Calculated results with some random noise added

## baddeleyite-type hafnium oxide, Sc incorporated on the Hf sublattice paired with N incorporated on the O sublattice (Sc_Hf–N_O)
approximate DFT-HSE06 results
(2+/+) charge transition level above the VBM: 2 eV

## corundum (alumina), Zn incorporated on the Al sublattice (Zn_Al)
approximate DFT-HSE06 results
(+/0) charge transition level above the VBM: 0.85 eV

## orthorhombic disilicon dinitride oxide (Si2N2O) [Cmc2_1], N vacancy defect paired with an O-on-N antisite defect (Vac_N–O_N)
approximate DFT-HSE06 results
(2+/0) charge transition level above the VBM: 2.55 eV

## 4H-silicon carbide, interstitial C paired with S incorporated on the C sublattice (C_i–S_C)
approximate DFT-HSE06 results
remark: S_C–C_i(0) has rearranged away from the named sites; S_C–C_i(-1) has rearranged away from the named sites
(0/-) charge transition level above the VBM: 3.72 eV

## wurtzite GaN [P63mc], As on N's site next to interstitial F
approximate DFT-HSE06 results
remark: the host may rearrange around As_N–F_i(+1); As_N–F_i can rearrange into a lower defect
(+/-) charge transition level above the VBM: 1.38 eV

## α-quartz silica [P3_221], Al incorporated on the Si sublattice paired with Al incorporated on the Si sublattice (Al_Si–Al_Si)
approximate DFT-HSE06 results
(-/2-) charge transition level above the VBM: 3.29 eV

## HfZrO4 [Pc], C on O's site next to Ti on Hf's site, an ordered alloy
approximate DFT-HSE06 results
remark: the host may rearrange around C_O–Ti_Hf(+4)
(4+/2+) charge transition level above the VBM: 2.74 eV

## β-gallium oxide, Fe incorporated on the Ga sublattice paired with Be incorporated on the Ga sublattice (Fe_Ga–Be_Ga)
approximate DFT-HSE06 results
(+/0) charge transition level above the VBM: 0.53 eV